At the ML-DFT-r2SCAN level, PdFeGe [P4/nmm] shows an intraband plasma frequency of 3.91 eV.

At the ML-DFT-r2SCAN level, Ga3MgSr4 [Pmm2] shows an intraband plasma frequency of 2.75 eV.

At the ML-r²SCAN+U level, Cu2NaO3 [Imm2] shows an intraband plasma frequency of 1.87 eV.

At the ML-DFT-r2SCAN level, Zn6RhMn [Fm-3m] shows an intraband plasma frequency of 4.28 eV.

At the ML-DFT-r2SCAN level, FeSn4 [P4/mmm] shows an intraband plasma frequency of 4.29 eV.

According to ML-DFT-r2SCAN, Sr2RhPt3 [R-3m] has an intraband plasma frequency of 3.80 eV.

At the ML-DFT-r2SCAN level, CrNb2N3 [P-3m1] shows an intraband plasma frequency of 3.79 eV.

According to ML-DFT-r2SCAN, In6Ir4La [I-42m] has an intraband plasma frequency of 2.35 eV.

According to ML-r²SCAN, from the Fermi surface, ZnLu4As3 [Pm-3m] has a mean intraband plasma frequency of 3.46 eV.

According to ML-DFT-r2SCAN, GaCa2Si3 [Cm] has an intraband plasma frequency of 3.87 eV.

At the ML-DFT-r2SCAN level, Rh2InTe3 [P-3m1] shows an intraband plasma frequency of 2.74 eV.

At the ML-DFT-r2SCAN level, Ga5Ge2Bi [Pm] shows an intraband plasma frequency of 5.77 eV.

At the ML-r²SCAN+rVV10 level, BaSrCuZn [R3m] shows an intraband plasma frequency of 3.43 eV.

At the ML-DFT-r2SCAN level, ZnPd12Ti3 [P4/mmm] shows an intraband plasma frequency of 3.09 eV.

At the ML-r²SCAN+rVV10 level, Mg6AuBi5 [Cmmm] shows an intraband plasma frequency of 5.95 eV.

According to ML-r²SCAN+U, Ni2MnRuO8 [Cmmm] has an intraband plasma frequency of 1.69 eV.